Estimates, from a fitted model

# ML-estimated bulk modulus B [GPa]; ML-estimated average atomic volume [Å^3]; ML-estimated formation enthalpy [eV/atom]; ML-estimated coefficient of thermal conductivity [W/m·K]
HSbO3 = 90 10.3 -1.44 8.7
NaSrN = 58 18.8 -0.38 3.09
lanthanum zinc gallium oxide LaZn0.31Ga0.69O3 = 160 12.2 -3.03 3.33
Tb3Zr2H3O10 = 130 11.5 -3.17 1.69
Zn0.8Fe0.2Se = 60 23 -0.76 3.77
Na(HfSb3)4 = 70 25 -0.45 6.9
ordered FeSi4.5Sn1.5Te7 = 31 28 -0.20 1.16
Na9Sr9Ta3SiO19 = 79 14.8 -2.73 1.46
BaMnGe2O6 = 80 14.2 -2.31 2.38
Pd6MnP2 = 160 14.4 -0.51 11.3
potassium magnesium vanadium oxide KMgV3O9 = 48 14.8 -2.51 2.26
C2P3 = 17 18.4 0.46 16.0
Sm-V compound SmV8 = 120 15.7 0.02 9.5
P2Mn3S8 = 39 21 -0.73 2.81
Rb11B3S10 = 16 31 -1.20 0.78
hafnium scandium oxide HfSc2O5 = 170 12.8 -3.89 7.1
ytterbium bismuth sulfide Yb0.4Bi0.6S = 54 25 -1.13 1.06
Cs2B2S7 = 14 26 -0.80 1.10
Nb4Er2Al3C3 = 150 15.6 -0.62 20.4
zirconium silicide Zr9Si4 = 130 19.5 -0.83 30.1
rubidium lead iodide RbPb2I5 = 12 41 -0.86 0.334
InAs6Ru10 = 200 14.7 -0.24 5.4
SnFeF7 (P21/c) = 20 13.7 -2.59 3.75
copper titanium oxide Cu2TiO4 = 110 10.8 -1.87 3.55
CeSiPd = 90 21 -0.96 2.87
Cd-Bi compound Cd4Bi3 = 39 29 -0.01 5.1
Si2MnIr2 = 200 13.9 -0.59 12.6
lithium beryllium hydride Li5Be2H9 = 25 8.5 -0.33 5.3
K-Y compound KY3 = 21 41 0.03 8.1
Zn12P5 = 67 18.2 -0.21 2.92
B0.67C0.54N0.46 (F-43m, No. 216) = 370 6.1 -0.69 308
MnAsIr = 140 15.2 -0.36 4.95